Approximate values from a learned model for materials that may not exist.

When PdIr3Ca2Ba6O16 (space group P-4, tetragonal) is calculated with ML-DFT (r2SCAN), the formation enthalpy is -2.22 eV/atom.
When RuAsSe (space group P2_1/c, monoclinic) is calculated with ML-DFT (r2SCAN) (remark: without LO-TO splitting), the top zone-centre optical mode is 314 cm-1.
We ran ML-r2SCAN with HSE06 band edges on La on Sr's site in BaSrZn2O2Se2 (space group P3m1) (remark: further charges may be stable) and found that its donor level (+1/0) above Ev is 3.13 eV.
We ran ML-hybrid DFT (HSE06) on Sn2SiSe6 (space group C2/c, monoclinic) and found that its estimated band gap is 1.91 eV.
We ran ML-DFT (r2SCAN) on amorphous 61GeO2·26MgO·13Y2O3 (remark: a learned potential made the glass) and found that its estimated band gap (tail states included) is 3.77 eV.
We ran ML-DFT (r2SCAN) on the (201) surface of K2Mg2Be3F12 (space group P213) (from the bulk band edges) and found that its IP is 9.34 eV.
We ran ML-HSE06 + spin-orbit coupling on In0.6875Ga0.3125As/CdS0.9375Te0.0625 on InP(001) (remark: this method failed a lab check) and found that its conduction band offset of CdS0.9375Te0.0625 with respect to In0.6875Ga0.3125As is 0.20 eV.
When the Ti-terminated Ti2SC(0001) (211 MAX structure)–platinum(111) interface is calculated with ML-r2SCAN+rVV10 (remark: this method failed a lab check), the ideal work of separation is 5.92 J m-2.
When NbNi3/gallium arsenide (110) is calculated with ML-r2SCAN with HSE06 band edges (remark: this method failed a lab check), the Schottky barrier to the conduction band is 0.55 eV.
When ZnCaAs2O7 (space group P2_1/c, monoclinic) is calculated with ML-hybrid DFT (HSE06), the estimated band gap is 4.99 eV.
We ran ML-r2SCAN and r2SCAN+rVV10 on ordered GeTe0.5S0.5 (space group R3m, rhombohedral) and found that its static dielectric constant ε0 is 18.7.
We ran ML-hybrid DFT (HSE06) on BaCa2As2O8 (space group R-3, rhombohedral) and found that its ε∞ is 3.09.
When NbNi2Au (space group Pmmn) is calculated with ML-DFT (r2SCAN), the shear modulus is 66 GPa.
We ran ML-r2SCAN+D3 on a-Ga12Ge30Sb12Se29S17 (remark: a learned potential made the glass) and found that its E_form is -0.22 eV/atom.
We ran ML-r2SCAN+rVV10 with HSE06 band edges on the tungsten(100)/single-layer bismuth selenide contact (remark: this method failed a lab check) and found that its Schottky barrier to the conduction band is -0.48 eV.
When the (100) surface of hafnium beryllium zinc oxide (Hf3BeZn2O9) (space group P2/m, monoclinic) (from the bulk band edges) is calculated with ML-hybrid DFT (HSE06), the IP is 7.26 eV.
When a pair of Bi_Y and Y_Bi antisite defects in Y-Bi compound YBi (space group Pm-3m, cubic) (charge: 0) is calculated with ML-DFT (r2SCAN), the close anti-site pair energy is 3.28 eV.
When Si0.53125Ge0.46875/Si0.875Ge0.125 on Si0.71875Ge0.28125(110) is calculated with ML-HSE06 + spin-orbit coupling (remark: this method failed a lab check), the conduction band offset of Si0.875Ge0.125 with respect to Si0.53125Ge0.46875 is -0.16 eV.
When the (130) surface of Y4SiC2 (space group Cmcm, orthorhombic) is calculated with ML-RPBE, the Ead of N using RPBE is -1.83 eV.
We ran ML-r2SCAN+rVV10 with HSE06 band edges on an YIr2(111)/palladium tetrafluoride (010) Schottky contact (remark: this method failed a lab check) and found that its Schottky barrier to the conduction band is 0.87 eV.
When the (010) surface of magnesium gold hafnium oxide (MgAu2HfO4) (space group P2/m, monoclinic) is calculated with ML-DFT (r2SCAN), the γ_surf is 0.92 J m-2.
We ran ML-DFT (r2SCAN) on Hf15BiAcSr15O48 (space group P1, triclinic) and found that its estimated band gap is 3.91 eV.
We ran ML-DFT (PBEsol) on the (130) surface of titanium vanadium silicide (Ti2VSi) (space group P4_2/n, tetragonal) and found that its γ_surf is 2.36 J m-2.
We ran ML-DFT (r2SCAN) on the zirconia–crystalline MoTiC2 interface (remark: a learned potential made the glass) and found that its unrelaxed Wad is 1.48 J m-2.